Neural-network predictions for possibly hypothetical materials

formula, functional, shortest interatomic distance across the interface [Å]
Im-3m Nb(100)/R-3c Ti₂O₃(01-12), ML-r2SCAN+rVV10, 2.09